Estimates, from a fitted model

Columns: ML-estimated atomic volume [Å³]; ML-estimated Debye temperature Θ_D [K]
GdC₄I₆O₆F: 25.3, 154
Y₃Si₃O₁₀Cl: 13.45, 542
Sr3BP3S12: 23.5, 273
PdCl3: 23.2, 185
W₃Ag₄BeO: 14.65, 266
MoZnLa₂O₆: 12.73, 390
YCd₂Te₅Ga: 31.3, 174
GdKH₂S₂O₉: 12.39, 359